Properties predicted by machine learning for materials that may not exist

Calculations on RaCuPO4Cl [Cm] with ML-r2SCAN yield a v_t of 2.33 km/s.
Calculations on ZnGe2Te2O6F6 [R-3] with ML-r2SCAN+rVV10 yield a v_t of 2.34 km/s.
Calculations on Zr3BSb [Pm-3m] with ML-r2SCAN yield a v_t of 3.02 km/s.
With ML-r2SCAN, we obtain for Cu4NiBiAu3 [Pmm2] a v_t of 1.49 km/s.
With ML-r2SCAN, we obtain for Al2ZnMoPPd5 [R3] a v_t of 2.37 km/s.
With ML-r2SCAN, we obtain for MgAg3Te2H3O8 [P-1] a v_t of 1.79 km/s.
With ML-r2SCAN, we obtain for AuMgU [P-62m] a v_t of 1.59 km/s.
Calculations on Zr3AuZn2 [P-3m1] with ML-r2SCAN yield a v_t of 1.72 km/s.
With ML-r2SCAN, we obtain for ordered LaIn1.5Ga0.5 [Fmmm] a v_t of 2.40 km/s.
With ML-r2SCAN, we obtain for AgSc4Ge3 [Pmm2] a v_t of 3.00 km/s.
Calculations on AgPb2InTe4 [P2/m] with ML-r2SCAN+rVV10 yield a v_t of 1.58 km/s.
With ML-r2SCAN, we obtain for Zn2IrLa2 [C2/m] a v_t of 1.48 km/s.